All results below come from a machine-learned surrogate that estimates what the named method would give; none is a calculation or measurement. Some random noise has been added.

What does surrogate r2SCAN give for the relaxed work of separation (cost per unit area of detaching the film, with the impurity on the more favourable face) of Fe2P-type Pd2Si(0001) coated with W(110), with Si at 1.4 atoms per nm² at the boundary (remark: not checked against measurements)? about 3.5 J/m².
For an interface between V5Si3 and SiGe(110) containing substitutional P on the Si site (remark: an idealized interface), the segregation energy (negative when the best interface site is more stable than a site inside the semiconductor) expected from surrogate r2SCAN is -1.67 eV.
Applied to a defect pair in Si (Fd-3m) with substitutional Nb on the Si site next to Pt on the Si sublattice, surrogate HSE06 gives the neutral binding energy (referenced to the two isolated neutral defects, positive if pairing is favoured) as 2.01 eV.
For the binding energy (drop in energy from two distant neutral defects to one neutral pair) of F occupying one Ge site and Se on the Ge sublattice side by side in Ge (Fd-3m), surrogate HSE06 yields 2.0 eV.
We consider a single F atom replacing O in the first coordination shell of substitutional Cl on the O site in hexagonal La2O3 (remark: all defects neutral), for which the surrogate HSE06 pair binding energy is 0.5 eV.
We report the surrogate r2SCAN segregation energy (negative when the best interface site is more stable than a site inside the semiconductor) for substitutional Se on the Si site at the interface between CuGa2 and Si(111) (remark: an idealized interface) as -1.9 eV.
Applied to Nb at a site normally held by Ge immediately neighbouring a single C interstitial in Ge (Fd-3m) (remark: all defects neutral), surrogate HSE06 gives the pair binding energy as 2.76 eV.
Using surrogate r2SCAN, we find that the dopant segregation energy for a substitutional Mg atom at the interface of La3Se4 on Ge(001) (remark: an idealized interface) is -2.1 eV.
Surrogate HSE06 | one Na atom in place of a host Si atom and the Ta_Si substitutional defect in adjacent positions in the SiGe, ordered as zinc blende (the real alloy is random) lattice | defect binding energy (pair and separate parts all uncharged, positive means bound) | about 1.45 eV
The surrogate HSE06 prediction for the pairing energy (isolated neutral defects minus neutral pair, positive if bound) of Al2O3 (C2/m) with P substituting for O sitting right next to an interstitial vanadium atom is about 4.59 eV.
The value we adopt for the surrogate HSE06 defect binding energy (pair and separate parts all uncharged, positive means bound) of Fe substituting for Be and the Cl_O substitutional defect side by side in BeO is 1.9 eV.
What does surrogate HSE06 give for the defect-pair binding energy of an interstitial Cr atom paired with the Na_i defect at nearest-neighbour distance in Si (Fd-3m) (remark: all defects neutral)? about 0.7 eV.
When substitutional Ga at the interface of Si3Ge(001) with an overlayer of amorphous Al0.5Ca0.5O0.91N0.23 (remark: an idealized interface; a learned potential made the glass) is treated with surrogate r2SCAN, the segregation energy per dopant atom is -0.2 eV.
What does surrogate r2SCAN give for the relaxed work of separation (impurity left on the energetically preferred surface) of Cu3Au(111) on VB(101) (CrB structure) with an amount of F equivalent to 0.42 ML where the two meet (remark: not checked against measurements)? 0.6 J/m².
Surrogate HSE06 predicts the pair binding energy (energy of the isolated neutral defects minus that of the neutral pair) for a complex of Ni substituting for Ge and the Cr-on-Si substitution at nearest-neighbour separation in SiGe, ordered as zinc blende (the real alloy is random) to be 0.78 eV.
System: interstitial Hf placed at the Nb3Ge-on-Ge(111) interface (remark: an idealized interface); functional: surrogate r2SCAN; segregation energy per dopant atom: about -2.6 eV.
The work of separation after relaxation that surrogate r2SCAN assigns to the Cd(0001)-on-CaO(110) (rock salt structure) interface carrying 3.5 atoms of F per square nanometre (remark: not checked against measurements) is 1.82 J/m².
